Surrogate-model predictions for real and hypothetical materials

crystal, space group, case, method, deepest defect level measured from the nearest band edge [eV]
AgMg2AlTe4, I-42m, Ru on Mg's site, "ML-r2SCAN+rVV10, against HSE06's band edges", 1.04
Al3ScO6, No. 146, Cl in an interstitial position (Cl_i), "ML-r2SCAN, against HSE06's band edges", 3.21
GaZn2CuTe4, No. 121, Cr incorporated on the Ga sublattice (CrGa), "ML-r2SCAN, against HSE06's band edges", 0.63
Sc3YO6, No. 11, N in an interstitial position (N_i), "ML-r2SCAN, against HSE06's band edges", 2.00
TaBaRbO4, No. 129, N incorporated on the O sublattice (NO), "ML-r2SCAN, against HSE06's band edges", 1.76
Mg3Se2S, No. 9, Ag incorporated on the Mg sublattice (AgMg), "ML-r2SCAN+rVV10, against HSE06's band edges", 1.74
ordered In0.5Ga1.5O3, No. 2, Li in an interstitial position (Li_i), "ML-r2SCAN, against HSE06's band edges", 0.325
La2O3, No. 164, Te in an interstitial position (Te_i), "ML-r2SCAN, against HSE06's band edges", 2.37
Be4CdTe5, No. 82, H in an interstitial position (H_i), "ML-r2SCAN, against HSE06's band edges", 0.85
Mg2SrO3, No. 71, F in an interstitial position (F_i), "ML-r2SCAN, against HSE06's band edges", 1.64
ZnCu2GeTe3S, No. 8, Mg in an interstitial position (Mg_i), "ML-r2SCAN+rVV10, against HSE06's band edges", 0.157
NbYO4, No. 13, H in an interstitial position (H_i), "ML-r2SCAN, against HSE06's band edges", 1.05